{"formula": "triclinic K2LiPr(PO2)6", "sg": "P-1", "xc": "ML-r²SCAN+U", "F_vib including zero-point energy at 1000 K [meV/atom]": -217}
{"formula": "monoclinic MnTl2Ga2HgCl5F7", "sg": "P21/c", "xc": "ML-r²SCAN+rVV10", "energy offset of the next same-spin conduction band [eV]": 0.20}
{"formula": "AuSi3C3N", "sg": "Pm", "xc": "ML-r2SCAN", "estimated hydrostatic deformation potential of the gap (dE_g/dlnV) [eV]": -0.81}
{"formula": "K (110) on MoO3 (100) (molybdite structure)", "xc": "ML-r²SCAN+rVV10", "remark": "this method failed a lab check", "wetting angle θ [deg]": 4}